{"formula": "RbZnCl3F6", "sg": "Pc", "xc": "ML-r²SCAN", "total infrared intensity [km/mol]": 2449}
{"formula": "intermetallic Mg2Sn4Mo3Pt2", "sg": "P-3", "xc": "ML-r²SCAN", "elastic constant (C33) [GPa]": 202}
{"formula": "intermetallic Hf2NbRh", "sg": "P4/mmm", "xc": "ML-r²SCAN", "elastic constant (C44) [GPa]": 66.5}
{"formula": "intermetallic La2Ga3Sn3", "sg": "Pmmm", "xc": "ML-r²SCAN", "reflectance (550 nm) [%]": 71.7}
{"formula": "RaZnFeF7", "sg": "P21/c", "xc": "ML-r²SCAN+U shifted to the HSE06 gap", "refractive index at long wavelengths": 1.558}
{"formula": "lithium uranium tungsten oxide Li2UWO6", "sg": "P-1", "xc": "ML-r²SCAN", "spin polarisation of current [%]": 100}
{"formula": "Be3C2N", "sg": "Immm", "xc": "ML-r²SCAN", "density [g/cm³]": 2.63}
{"formula": "Mg3W2O9", "sg": "R-3c", "case": "(0001) surface", "xc": "ML-r²SCAN", "estimated gap at face [eV]": 3.71}
{"formula": "Ni3GeAu3Se7O19", "sg": "P1", "xc": "ML-r²SCAN and HSE06", "largest longitudinal d [pC/N]": 10.9}
{"formula": "Ni2Se2O5Br2", "sg": "P-4", "case": "T = 300 K", "xc": "ML-r²SCAN", "lattice thermal conductivity in 100 nm grains [W/(m K)]": 1.06}
{"formula": "MgZnS2", "sg": "R3m", "xc": "ML-r²SCAN shifted to the HSE06 gap", "refractive index at 589 nm (along c)": 2.21}
{"formula": "strontium barium hydride Sr2BaH6", "sg": "P-3m1", "case": "(01-11) facet, from the bulk band edges", "xc": "ML-HSE06", "electron affinity [eV]": 1.46}
{"formula": "hafnium vanadium carbide Hf2V2C3", "sg": "P4/mmm", "xc": "ML-r²SCAN", "elastic constant (C13) [GPa]": 122}
{"formula": "Sm3ScSe3S3", "sg": "P63/m", "xc": "ML-r²SCAN", "elastic constant (C12) [GPa]": 42}
{"formula": "intermetallic Zr2Mo3Cr", "sg": "R-3m", "xc": "ML-r²SCAN", "interband ε2 (1.5 eV)": 45.5}
{"formula": "In3SbTe2", "sg": "P-3m1", "xc": "ML-r²SCAN", "resistivity times mean free path [×10⁻¹⁶ Ω m²]": 16.8}